Fe(100) contact to ML SnO | ML-r2SCAN+rVV10 with HSE06 band edges (remark: this method failed a lab check) | n-type Schottky barrier height 1.83 eV
IrTe2 contact to ML ZrSe2 | ML-r2SCAN+rVV10 with HSE06 band edges (remark: this method failed a lab check) | n-type Schottky barrier height 0.26 eV
Y(0001) contact to ML HfSe2 | ML-r2SCAN+rVV10 with HSE06 band edges (remark: this method failed a lab check) | n-type Schottky barrier height 0.17 eV
Ag(100) contact to ML BiOI | ML-r2SCAN+rVV10 with HSE06 band edges (remark: this method failed a lab check) | n-type Schottky barrier height -0.57 eV
CoSi2(111) contact to ML GeSe | ML-r2SCAN+rVV10 with HSE06 band edges (remark: this method failed a lab check) | n-type Schottky barrier height 1.16 eV
Sb(0001) contact to ML PdSe2 | ML-r2SCAN+rVV10 with HSE06 band edges (remark: this method failed a lab check) | n-type Schottky barrier height 0.77 eV
monolayer BiOI on Ir(100) | ML-r2SCAN+rVV10 with HSE06 band edges (remark: this method failed a lab check) | n-type Schottky barrier height -0.34 eV
Os(10-10) contact to ML PtS2 | ML-r2SCAN+rVV10 with HSE06 band edges (remark: this method failed a lab check) | n-type Schottky barrier height 1.52 eV
NbSe2 contact to ML MoSi2N4 | ML-r2SCAN+rVV10 with HSE06 band edges (remark: this method failed a lab check) | n-type Schottky barrier height 1.90 eV
Ir(111) contact to ML MoSSe (Se side down) | ML-r2SCAN+rVV10 with HSE06 band edges (remark: this method failed a lab check) | n-type Schottky barrier height 1.02 eV
Ta2Se contact to ML α-In2Se3 (octahedral In down) | ML-r2SCAN+rVV10 with HSE06 band edges (remark: this method failed a lab check) | n-type Schottky barrier height -0.44 eV
TiSe2 contact to ML MoSe2 | ML-r2SCAN+rVV10 with HSE06 band edges (remark: this method failed a lab check) | n-type Schottky barrier height 1.54 eV
RhTe2 contact to ML MoSSe (Se side down) | ML-r2SCAN+rVV10 with HSE06 band edges (remark: this method failed a lab check) | n-type Schottky barrier height 1.19 eV
Cd(10-10) contact to ML h-BN | ML-r2SCAN+rVV10 with HSE06 band edges (remark: this method failed a lab check) | n-type Schottky barrier height 2.71 eV
Pt(100) contact to ML BiOBr | ML-r2SCAN+rVV10 with HSE06 band edges (remark: this method failed a lab check) | n-type Schottky barrier height -0.15 eV
RuO2(110) contact to ML MoSi2N4 | ML-r2SCAN+rVV10 with HSE06 band edges (remark: this method failed a lab check) | n-type Schottky barrier height 1.49 eV
monolayer InSe on TiSe2 | ML-r2SCAN+rVV10 with HSE06 band edges (remark: this method failed a lab check) | n-type Schottky barrier height 1.34 eV
Td-MoTe2 contact to ML MoSe2 | ML-r2SCAN+rVV10 with HSE06 band edges (remark: this method failed a lab check) | n-type Schottky barrier height 0.94 eV
Au(100) contact to ML PbI2 | ML-r2SCAN+rVV10 with HSE06 band edges (remark: this method failed a lab check) | n-type Schottky barrier height 0.24 eV
AuAl2(111) contact to ML SnO | ML-r2SCAN+rVV10 with HSE06 band edges (remark: this method failed a lab check) | n-type Schottky barrier height 1.62 eV
Mg(10-10) contact to ML WSSe (Se side down) | ML-r2SCAN+rVV10 with HSE06 band edges (remark: this method failed a lab check) | n-type Schottky barrier height 0.60 eV
ZrSiSe contact to ML InSe | ML-r2SCAN+rVV10 with HSE06 band edges (remark: this method failed a lab check) | n-type Schottky barrier height 0.83 eV
monolayer BiOI on NiSi2(110) | ML-r2SCAN+rVV10 with HSE06 band edges (remark: this method failed a lab check) | n-type Schottky barrier height -0.22 eV
Ni(110) contact to ML Bi2Te3 | ML-r2SCAN+rVV10 with HSE06 band edges (remark: this method failed a lab check) | n-type Schottky barrier height -0.62 eV
AuAl2(111) contact to ML BiOI | ML-r2SCAN+rVV10 with HSE06 band edges (remark: this method failed a lab check) | n-type Schottky barrier height -0.55 eV
monolayer Bi2Se3 on Zn(10-10) | ML-r2SCAN+rVV10 with HSE06 band edges (remark: this method failed a lab check) | n-type Schottky barrier height -0.78 eV
Sn(101) contact to ML PtS2 | ML-r2SCAN+rVV10 with HSE06 band edges (remark: this method failed a lab check) | n-type Schottky barrier height 0.78 eV
As(01-12) contact to ML GaTe | ML-r2SCAN+rVV10 with HSE06 band edges (remark: this method failed a lab check) | n-type Schottky barrier height 0.82 eV
monolayer ZrNCl on NiSi2(111) | ML-r2SCAN+rVV10 with HSE06 band edges (remark: this method failed a lab check) | n-type Schottky barrier height 0.25 eV
Pd(110) contact to ML GeSe | ML-r2SCAN+rVV10 with HSE06 band edges (remark: this method failed a lab check) | n-type Schottky barrier height 1.00 eV
Mo(110) contact to ML MoSSe (S side down) | ML-r2SCAN+rVV10 with HSE06 band edges (remark: this method failed a lab check) | n-type Schottky barrier height 0.65 eV
Cu3Au(111) contact to ML ZrSe2 | ML-r2SCAN+rVV10 with HSE06 band edges (remark: this method failed a lab check) | n-type Schottky barrier height 0.23 eV